Compound; Functional; Unrelaxed work of separation [J/m²]
monolayer SnO on CoSi2(111); ML-r²SCAN+rVV10; 1.21
Ni(111) contact to BiOI monolayer; ML-r²SCAN+rVV10; 0.68
Rh(100) contact to GaTe monolayer; ML-r²SCAN+rVV10; 1.64
ZrSiSe contact to HfS2 monolayer; ML-r²SCAN+rVV10; 0.25
Ag(100) contact to WSi2N4 monolayer; ML-r²SCAN+rVV10; 0.43
monolayer GaTe on Ru(0001); ML-r²SCAN+rVV10; 1.37
monolayer SnS2 on ZrSiS; ML-r²SCAN+rVV10; 0.24
Ru(11-20) contact to phosphorene monolayer; ML-r²SCAN+rVV10; 6.09
ZrC(100) contact to GaS monolayer; ML-r²SCAN+rVV10; 0.50
Tl(0001) contact to PbI2 monolayer; ML-r²SCAN+rVV10; 0.27
Os(0001) contact to α-In2Se3 monolayer (octahedral In down); ML-r²SCAN+rVV10; 2.54
Ti2CCl2 contact to TiS3 monolayer; ML-r²SCAN+rVV10; 0.28
CuZn(110) contact to SnSe2 monolayer; ML-r²SCAN+rVV10; 3.77
monolayer MoSe2 on Pb(100); ML-r²SCAN+rVV10; 0.38
HfSiS contact to WSSe monolayer (Se side down); ML-r²SCAN+rVV10; 0.30
Fe(110) contact to α-In2Se3 monolayer (octahedral In down); ML-r²SCAN+rVV10; 3.93
monolayer GeSe on TiTe2; ML-r²SCAN+rVV10; 0.33
Ir(111) contact to PtS2 monolayer; ML-r²SCAN+rVV10; 1.78
Ti3C2Cl2 contact to HfS2 monolayer; ML-r²SCAN+rVV10; 0.24
TaS2 contact to MoSe2 monolayer; ML-r²SCAN+rVV10; 0.35
In(101) contact to Bi2Te3 monolayer; ML-r²SCAN+rVV10; 0.46
Ag(100) contact to PtSe2 monolayer; ML-r²SCAN+rVV10; 0.91
VS2 contact to ZrS3 monolayer; ML-r²SCAN+rVV10; 0.29
Os(0001) contact to GaS monolayer; ML-r²SCAN+rVV10; 1.03